Within ML-hybrid DFT (HSE06), Ga<sub>5</sub>TiAl<sub>3</sub>O<sub>14</sub> (P2) is found to have an electronic permittivity of 3.7.
Li4Al2PTe2I3 (P-4m2) was studied in ML-DFT (r2SCAN), where its electronic permittivity by r2SCAN equals 4.4.
Within ML-DFT (r2SCAN), TiC<sub>2</sub>N<sub>4</sub> (Pnnm) is found to have an electronic permittivity by r2SCAN of 6.1.
MgHgBe2Te4 (Pc) was studied in ML-DFT (r2SCAN), where its electronic permittivity by r2SCAN equals 7.4.
Within ML-hybrid DFT (HSE06), GaTa<sub>3</sub>Ca<sub>5</sub>O<sub>14</sub> (P2<sub>1</sub>/m) is found to have an electronic permittivity of 4.0.
Ga<sub>2</sub>BaO<sub>4</sub> (I4<sub>1</sub>/amd) was studied in ML-r²SCAN and HSE06, where its electronic permittivity equals 3.1.
MgSr<sub>2</sub>Fr<sub>3</sub>AtO<sub>7</sub> (C2/c) was studied in ML-hybrid DFT (HSE06), where its electronic permittivity equals 3.6.
Y2CuFeO6 (P21/c) was studied in ML-hybrid DFT (HSE06), where its electronic permittivity equals 7.4.
Within ML-r²SCAN+U and HSE06, CoC<sub>4</sub>O<sub>4</sub>·4H<sub>2</sub>O (C2/c) is found to have an electronic permittivity of 2.6.
MnSO4 (Pmn21) was studied in ML-HSE06, on the structure from r²SCAN, where its electronic permittivity in HSE06 equals 2.7.
WMnLaCaO<sub>6</sub> (Pc) was studied in ML-r²SCAN+U and HSE06, where its electronic permittivity equals 4.8.
Within ML-hybrid DFT (HSE06), Sr<sub>3</sub>Tb<sub>4</sub>H<sub>12</sub>Ir<sub>4</sub> (R-3) is found to have an electronic permittivity of 8.
ordered LiZn<sub>0.25</sub>Cd<sub>0.75</sub>GaO<sub>3</sub> (P1) was studied in ML-r²SCAN and r²SCAN+rVV10, where its electronic permittivity equals 3.6.
La<sub>2</sub>TaNaO<sub>6</sub> (Pmn2<sub>1</sub>) was studied in ML-hybrid DFT (HSE06), where its electronic permittivity equals 3.8.
W<sub>4</sub>Ba<sub>11</sub>O<sub>23</sub> (P1) was studied in ML-hybrid DFT (HSE06), where its electronic permittivity equals 3.8.
Rb2LaF5 (P3112) was studied in ML-hybrid DFT (HSE06), where its electronic permittivity equals 2.1.
Within ML-DFT (r2SCAN), Be<sub>8</sub>Mg<sub>7</sub>TlS<sub>16</sub> (P-4) is found to have an electronic permittivity by r2SCAN of 5.2.
CaCrB3O7 (Cmme) was studied in ML-r²SCAN+U and HSE06, where its electronic permittivity equals 3.4.
Within ML-r²SCAN+U+rVV10 and HSE06, Co<sub>7</sub>MnF<sub>16</sub> (Cmce) is found to have an electronic permittivity of 2.4.
Within ML-DFT (r2SCAN), BiAs4S8 (P1) is found to have an electronic permittivity of 8.
Within ML-DFT (r2SCAN), Sr<sub>2</sub>Ge<sub>5</sub>N<sub>8</sub> (Pmn2<sub>1</sub>) is found to have an electronic permittivity of 4.8.
Within ML-hybrid DFT (HSE06), AlZnAgO<sub>3</sub> (P1) is found to have an electronic permittivity of 3.5.
Within ML-DFT (r2SCAN), Mg<sub>3</sub>Ca<sub>2</sub>Ra<sub>3</sub>Ba<sub>2</sub>O<sub>10</sub> (I-42m) is found to have an electronic permittivity of 3.8.
ordered Sn<sub>0.5</sub>Ge<sub>0.5</sub>Se<sub>0.5</sub>S<sub>0.5</sub> (Pmc2<sub>1</sub>) was studied in ML-r²SCAN and r²SCAN+rVV10, where its electronic permittivity equals 13.
Within ML-hybrid DFT (HSE06), CaB<sub>2</sub>H<sub>8</sub> (C222) is found to have an electronic permittivity of 2.6.
Ni<sub>4</sub>Cu<sub>4</sub>Mg<sub>3</sub>SrF<sub>24</sub> (I-43m) was studied in ML-hybrid DFT (HSE06), where its electronic permittivity equals 2.3.
Within ML-r²SCANh, AgBe2GaSe4 (I-42m) is found to have an electronic permittivity of 6.3.
Within ML-PBEsol+U, TiFeBiCaO<sub>6</sub> (R3) is found to have an electronic permittivity of 6.8.
Bi<sub>3</sub>LuO<sub>6</sub> (C2/m) was studied in ML-DFT (r2SCAN), where its electronic permittivity by r2SCAN equals 5.6.
Within ML-hybrid DFT (HSE06), CaF<sub>2</sub> (Pn-3m) is found to have an electronic permittivity of 2.2.
Ba<sub>3</sub>O<sub>5</sub>C (I4/mcm) was studied in ML-DFT (r2SCAN), where its electronic permittivity by r2SCAN equals 3.4.
Within ML-DFT (r2SCAN), Ta<sub>3</sub>GdO<sub>6</sub> (P6<sub>3</sub>22) is found to have an electronic permittivity of 8.